Machine-learning estimates, not calculations

## ZrO2(110) (Fm-3m)/GaSe(0001) (P-6m2) interface
ML-estimated r2SCAN+rVV10 results
work of separation: 0.47 J/m²

## Cu2CdGeTe4(001) (I-42m)/ZnSnAs2(100) (I-42d) interface
ML-estimated r2SCAN+rVV10 results
work of separation: 1.24 J/m²

## Pnma ZrPtGe(100) on Fm-3m Pt(100)
ML-estimated r2SCAN+rVV10 results
work of separation: 5.43 J/m²

## K3AuO(100) (Pm-3m)/GeAsSe(001) (Pnna) interface
ML-estimated r2SCAN+rVV10 results
work of separation: 0.47 J/m²

## Cmcm InPO4(011) on F-43m BN(100)
ML-estimated r2SCAN+rVV10 results
work of separation: 2.17 J/m²

## KSmS2(0001) (R-3m)/MoS2(0001) (P63/mmc) interface
ML-estimated r2SCAN+rVV10 results
work of separation: 0.26 J/m²

## AgYTe2(101) (P-421m)/Cs2O(0001) (R-3m) interface
ML-estimated r2SCAN+rVV10 results
work of separation: 0.33 J/m²

## Cmcm Nb2B3(010) on Fm-3m PtSn2(111)
ML-estimated r2SCAN+rVV10 results
work of separation: 2.48 J/m²